These calculated values have been blurred a little, so none is exact.

The approximate DFT-r2SCAN prediction for the binding energy Eb (Al(Hf)⁻ + N(O)²⁺ ⇌ (Al(Hf)–N(O))⁺, > 0 is attractive) of the N(O)–Al(Hf) center in monoclinic ordered Hf₀.₅Zr₀.₅O₂ (Pc, alloy with ordered site occupancy) is 1.82 eV.
With exchange and correlation described by approximate DFT-HSE06, the metastable E_CBM - E(6-/5-) for the Ta(Hf)–C(O) center in orthorhombic hafnium(IV) oxide (HfO₂) (Pca2₁) (remark: some electrons of C_O–Ta_Hf(-5) may be the host's own; C_O–Ta_Hf(-5) may not be converged) is -0.03 eV.
Approximate r²SCAN+rVV10 with HSE06 band edges predicts the hole barrier from MoS₂ into WTeS for WTeS on MoS2 (remark: this method failed a lab check: barrier for holes) to be -0.1 eV.
What does approximate DFT-r2SCAN give for the activation energy of diffusion of Cr migration by the vacancy mechanism in W (Im-3m, bcc, on W's site, paired with a vacancy of W) (remark: The final single points moved r2SCAN's barrier by +0.25 eV, so it depends on the k-points, or on which electronic state a run finds)? about 5.18 eV.
With the approximate DFT-r2SCAN functional, the E_seg,min for Ba solute in Ir at 750 K works out to about -3.6 eV.
Note on the Hᵢ–Si(Hf) center in monoclinic hafnium(IV) oxide (P2₁/c): E(-/+) - E_VBM with approximate PBE0 is about 3.92 eV.
